ordered Ba$_{0.5}$Sr$_{0.5}$Pt$_{5}$ [#47] was studied in ML-DFT (r2SCAN), where its plasma frequency equals 4.6 eV. Mg$_{2}$AsTe$_{2}$ [#194] was studied in ML-r²SCAN+rVV10, from the Fermi surface, where its mean plasma frequency equals 3.4 eV. Within ML-DFT (r2SCAN), ZrCa$_{2}$Sb$_{4}$Ge$_{3}$ [#115] is found to have a plasma frequency of 4.5 eV. Within ML-DFT (r2SCAN), MnScSi$_{2}$ [#59] is found to have a plasma frequency of 2.3 eV. Within ML-DFT (r2SCAN), Zr2BrAs [Amm2] is found to have a plasma frequency of 1.9 eV. Within ML-DFT (r2SCAN), Cr2Be7GaAl2 [P-3m1] is found to have a plasma frequency of 3.2 eV. Within ML-r²SCAN+rVV10, Bi$_{5}$Be$_{2}$Ca$_{5}$ [#12] is found to have a plasma frequency of 2.3 eV. SnPtPd$_{3}$ [#62] was studied in ML-DFT (r2SCAN), where its plasma frequency equals 3.6 eV.